Values estimated by a neural network for materials that may not exist.

1. Si26Ge12Te62 glass: ML-r2SCAN+rVV10 (remark: a learned potential made the glass) E 19.1 GPa
2. TmScP2 (P4/mmm, No. 123): ML-r2SCAN meta-GGA (remark: 4f levels left out) predicted band gap E_g 0.00 eV